Approximate values from a learned model for possibly hypothetical materials (not simulated directly):

crystal & symmetry & system & theory & remark & result \\
\hline
Cu3K2VO6 & P63/mcm & - & ML-r2SCAN+U & - & estimated E$_{gap}$ 0.75 eV \\
Si$_{2}$PNCl$_{2}$ & P3 & - & ML-r²SCAN & - & ion-clamped dielectric constant (r²SCAN) 3.56 \\
BiIn$_{2}$Y$_{3}$P$_{2}$S$_{12}$ & R3 & (3$\bar{2}$$\bar{1}$2)-oriented surface & ML-r2SCAN+rVV10 & - & VBM depth below vacuum 5.72 eV \\
Nb$_{6}$Si$_{7}$BIr$_{6}$ & Imm2 & - & ML-r²SCAN & - & plasma energy 2.27 eV \\
Na$_{2}$O(111) (Fm$\bar{3}$m) on a TaRuSb(110) (F$\bar{4}$3m) substrate & - & - & ML-r2SCAN+rVV10 with HSE06 band edges & - & VBO (Na$_{2}$O − TaRuSb) -2.15 eV \\
a-As$_{0.43}$Te$_{0.29}$Ge$_{0.22}$Se$_{0.06}$ & - & - & an ML model of a learned potential & - & mass per unit volume 4.94 g/cm3 \\
Fe$_{4}$MnCoO$_{8}$ & F$\bar{4}$3m & at a temperature of 300 K & ML-r2SCAN+U & - & κ$_{lat}$ without phonon-isotope scattering 19.0 W/m-K \\
VCdNaO$_{4}$ & Cmcm & - & ML-r2SCAN0 & - & estimated E$_{gap}$ 5.80 eV \\
RhNiSi & P4/nmm & (1 0 0)-oriented surface & ML-r²SCAN & - & surface energy per unit area 2.24 J/m^2 \\
interface between WSb and a-Al$_{2}$O$_{3}$ & - & - & ML-r²SCAN & a learned potential made the glass; this method failed a lab check & effective workfunction Φ$_{eff}$ 4.59 eV \\
interface of ZnTe$_{0.25}$S$_{0.75}$ with Ga$_{0.4375}$Al$_{0.5625}$As, coherently strained to (001)-oriented GaAs & - & - & ML-HSE06+SOC & this method failed a lab check & VBO (ZnS$_{0.75}$Te$_{0.25}$ − Al$_{0.5625}$Ga$_{0.4375}$As) -0.43 eV \\
Sc$_{2}$Ge$_{2}$SeF$_{13}$ & P2$_{1}$/c & - & ML-r2SCAN+rVV10 & - & K$_{0}$ 47.5 GPa \\
amorphous Zn70Sn21Ge9 oxide & - & - & ML-r2SCAN+rVV10 & a learned potential made the glass & modulus of elasticity in tension 101 GPa \\
amorphous Si69Y28Al3 oxynitride with 12% N & - & - & ML-r²SCAN & a learned potential made the glass & ΔE$_{f}$ -2.91 eV atom⁻¹ \\
Sc$_{4}$Te$_{4}$Se & I4/m & (1 1 0)-oriented surface & ML-r²SCAN & - & workfunction 3.80 eV \\
Al$_{2}$Y$_{2}$Ca$_{4}$Ba$_{5}$Se$_{5}$S$_{10}$ & R3c & - & ML-r2SCAN+rVV10 & without LO-TO splitting & highest Γ-point phonon frequency 469 cm-1 \\